Machine-learning estimates, not calculations

Q: What does ML-HSE06 give for one Mg atom in place of a host Ga atom and the As vacancy side by side in CuAu-type InGaAs2 (an ordered alloy)?
A: The energy gain upon Mg_Ga(-1) + v_As(+1) → Mg_Ga–v_As(0) is 0.73 eV.